Neural-network predictions:

Be<sub>2</sub>B<sub>24</sub>C (C222, orthorhombic) | ML-r2SCAN (remark: without LO-TO splitting) | ω<sub>max</sub>(Γ) 1302 cm^-1